# Properties predicted by machine learning for real and hypothetical materials (not calculations)

We ran ML-r²SCAN+rVV10 on monoclinic C11H14ClN3O (P21, No. 4) and found that its mean electron effective mass is 6.4 m_e.

When MgCrSiO5 (C2/c) is calculated with ML-r²SCAN+U, the mean electron effective mass is 1.28 m_e.

We ran ML-r²SCAN+rVV10 on orthorhombic Fr2Pd3S4 (Fmmm, No. 69) and found that its mean electron effective mass is 1.29 m_e.

When monoclinic Rb3(HAsO4)(H2AsO4) (Cm, No. 8) is calculated with ML-r2SCAN, the mean electron effective mass is 0.53 m_e.

We ran ML-r2SCAN on monoclinic CsCu2F5 (P21/c, No. 14) and found that its mean electron effective mass is 13.0 m_e.

When CsLaTl2Br3F3 (R3) is calculated with ML-r²SCAN+rVV10, the mean electron effective mass is 1.62 m_e.

When CaIr2P2 (P3221) is calculated with ML-r²SCAN+rVV10, the mean electron effective mass is 0.77 m_e.

When tetragonal InAsS4 (P-42c, No. 112) is calculated with ML-r²SCAN+rVV10, the mean electron effective mass is 1.03 m_e.

We ran ML-r2SCAN on tetragonal Rb3Ca2H7 (I4/mmm, No. 139) and found that its mean electron effective mass is 0.79 m_e.

We ran ML-r2SCAN on orthorhombic Ba2GdCu2GaO7 (Ima2, No. 46) and found that its mean electron effective mass is 1.04 m_e.

We ran ML-r²SCAN+rVV10 on tetragonal ZnCd3In8S16 (I-4, No. 82) and found that its mean electron effective mass is 0.187 m_e.

We ran ML-r²SCAN+U+rVV10 on monoclinic Ni(IH3)2C2O4 (C2/c, No. 15) and found that its mean electron effective mass is 13.2 m_e.

When orthorhombic Ba(OH)2·3H2O (Pnma, No. 62) is calculated with ML-r²SCAN+rVV10, the mean electron effective mass is 0.49 m_e.

We ran ML-r²SCAN+rVV10 on GaNH2 (P3m1) and found that its mean electron effective mass is 0.37 m_e.

When trigonal RbYMgF6 (P-31c, No. 163) is calculated with ML-r²SCAN+rVV10, the mean electron effective mass is 0.59 m_e.

We ran ML-r2SCAN on orthorhombic Pr2Ti3O8Cl2 (Pbcn, No. 60) and found that its mean electron effective mass is 6.5 m_e.